# Surrogate-model predictions for possibly hypothetical materials (not calculations)

Calculations on a missing Te atom (VTe) in BeCdTe₂ (space group I4̄2d) with ML-r2SCAN+rVV10, against HSE06's band edges yield an ionization energy of the deepest defect level, measured from the nearer band edge of 1.05 eV.

With ML-r2SCAN+rVV10, against HSE06's band edges, we obtain for As at the Se position (AsSe) in CdMgSe₂ (space group P4̄m2) an ionization energy of the deepest defect level, measured from the nearer band edge of 1.11 eV.